Estimated by a model fitted to DFT

[ML-predicted r2SCAN+rVV10] interface between Ta(110) and 4H-structured SiC(11−20) (remark: this method failed its lab check): ideal work of separation = 4.2 J m-2
[ML-predicted r2SCAN+rVV10] cubic Mg2Sn(111) with a rhombohedral Ti5Al2C3(0001) overlayer (remark: this method failed a lab check: work of separation): ideal work of separation = 2.1 J m-2
[ML-predicted r2SCAN+rVV10] tetragonal Li2CN2(100) with a monoclinic NbAs2(20-1) overlayer (remark: this method failed a lab check: work of separation): ideal work of separation = 0.5 J m-2
[ML-predicted r2SCAN+rVV10] interface between CuPd(110) and β-gallia-structured Al2O3(100) (remark: this method failed a lab check: a work of adhesion's change between two substrates): ideal work of separation = 0.8 J m-2